formula  symmetry  functional  remark  d ln M/d ln V
Au₃V₂Al₅Tm₂O₁₉  Cm, no. 8  ML-r²SCAN+U  4f moments left out  0.32
As5Mn4Al  P4/mmm  ML-DFT-r2SCAN  -  0.79
Ag2MnPtSe4  I-4  ML-r²SCAN+rVV10  -  0.51
Ir₂Co₄Fe₃Th  P1̄, no. 2  ML-DFT-r2SCAN  -  0.70
Cu₄Be₃Sc₁₂Mg  Immm, no. 71  ML-DFT-r2SCAN  -  0.81
Ru₄Ir₅Co₃AlZr₂  R3̄m, no. 166  ML-DFT-r2SCAN  -  1.49
PdCrS₄  P2/m, no. 10  ML-r²SCAN+rVV10  -  0.33
DyCo3Ga2  P6/mmm  ML-DFT-r2SCAN  4f moments left out  1.47
KBaAgIrF8  P2  ML-DFT-r2SCAN  -  0.04
ordered FeBr₀.₂₅Cl₁.₇₅  P2₁, no. 4  ML-r²SCAN+U+rVV10  -  0.04
SnGa₂FeSe₆  P1, no. 1  ML-r²SCAN+U  -  0.08
Cr₄MgZnSe₈  F4̄3m, no. 216  ML-DFT-r2SCAN  -  0.42
CoMn₄  Pmma, no. 51  ML-DFT-r2SCAN  -  0.78
Ir₃NiZn₁₆Y₅Ca₁₅  P4̄m2, no. 115  ML-DFT-r2SCAN  -  2.04
FeCo2PdN  R-3m  ML-DFT-r2SCAN  -  0.53
CdTbMn2O6  Cmmm  ML-r²SCAN+U  4f moments left out  0.41